Output of a DFT surrogate for possibly hypothetical materials:

formula & space group & case & functional & valence band maximum below the vacuum level [eV] \\
\hline
ordered Ca6Ge2Se2.5S6.5(010) surface & Cmce, #64 & from the bulk band edges & ML-HSE06 & 4.71 \\
SrTiTeO6 & P312 & (21-30) surface, from the bulk band edges & ML-HSE06 & 8.45 \\
hexagonal europium trihydroxide(10-10) surface & - & from the bulk band edges & ML-HSE06 & 6.77 \\
C8H3Br2NO2(210) surface & P-1, #2 & from the bulk band edges & ML-r2SCAN & 5.98 \\
cadmium gallium oxide(210) surface & Pnma, #62 & from the bulk band edges & ML-r2SCAN & 6.96 \\
Y2OS2(001) surface & P4/nmm, #129 & from the bulk band edges & ML-HSE06 & 6.53 \\
YCs3Sb2(110) surface & Ibam, #72 & from the bulk band edges & ML-r2SCAN+rVV10 & 2.05 \\
Hg2GeTe4(111) surface & I-42m, #121 & from the bulk band edges & ML-HSE06 & 5.40 \\
RbCrS2 & R-3m & (10-17) surface, from the bulk band edges & ML-r2SCAN+rVV10 & 3.76 \\
rubidium tetrathiophosphate(010) surface & Pnma, #62 & from the bulk band edges & ML-r2SCAN+rVV10 & 3.96 \\
SrMo2As2S8(01-15) surface & R-3, #148 & from the bulk band edges & ML-HSE06 & 5.79 \\
Fe3Sr3N5(100) surface & P-1, #2 & from the bulk band edges & ML-r2SCAN & 2.43 \\
Mg5Si2Sn2Ge5 & R3 & (21-31) surface, from the bulk band edges & ML-r2SCAN & 4.42 \\
AlF3 & Pm-3m & (100) surface, from the bulk band edges & ML-HSE06 & 12.06 \\
LaP3N6(001) surface & Pbca, #61 & from the bulk band edges & ML-r2SCAN & 5.95 \\
Zr2N2O(001) surface & Immm, #71 & from the bulk band edges & ML-r2SCAN & 5.97 \\
CuAlN2 & R-3m & (01-15) surface, from the bulk band edges & ML-r2SCAN & 5.24 \\
hafnium(IV) selenite(101) surface & C2, #5 & from the bulk band edges & ML-r2SCAN & 7.42 \\
C12H10N2O5Pb(101) surface & Cc, #9 & from the bulk band edges & ML-r2SCAN+rVV10 & 6.11 \\
CsAuTe & R-3 & (0001) surface, from the bulk band edges & ML-HSE06 & 3.50 \\
NbBiF6(110) surface & Fm-3m, #225 & from the bulk band edges & ML-r2SCAN & 4.59 \\
CsAsTe2 & P21/c & (001) surface, from the bulk band edges & ML-HSE06 & 4.31 \\
La2SrO4(011) surface & Pnma, #62 & from the bulk band edges & ML-HSE06 & 5.26 \\
In7AuBa6O16(110) surface & I-42d, #122 & from the bulk band edges & ML-HSE06 & 4.67 \\